Machine-learning estimates, not calculations

- diamond cubic Si, Hf substituting for Si paired with a Ni_i interstitial: ML-estimated HSE06 (remark: shallow levels aren't counted) energy of the +1/0 transition below the conduction band bottom 0.94 eV